formula & symmetry & case & theory & defect formation enthalpy ΔH$_{f}$ [eV] \\
\hline
Ra$_{4}$AsS$_{2}$Br & #139 & neutral missing Br atom, Br-rich & ML-r²SCAN+rVV10 & 4.4 \\
FeAl$_{3}$MnZr & #141 & neutral missing Al atom, Al-rich & ML-r2SCAN & 2.2 \\
HgCd$_{2}$Cs$_{2}$Te$_{3}$S$_{2}$ & #5 & neutral missing S atom, S-rich & ML-r2SCAN & 1.3 \\
In$_{2}$HgTe$_{4}$ & #82 & neutral missing Te atom, Te-rich & ML-r²SCAN+rVV10 & 1.7 \\
GaScO$_{3}$ & #62 & neutral missing O atom, O-rich & ML-r2SCAN & 5.6 \\
PdTiSi & #62 & neutral missing Ti atom, Ti-rich & ML-r2SCAN & 3.4 \\
Li$_{3}$Fe$_{3}$Si$_{4}$Rh$_{3}$Pb & #166 & neutral missing Si atom, Si-rich & ML-r2SCAN & 2.3 \\
Ca3Au2Zn2P4 & P-3m1 & neutral Au vacancy, Au-rich & ML-r2SCAN & 0.4 \\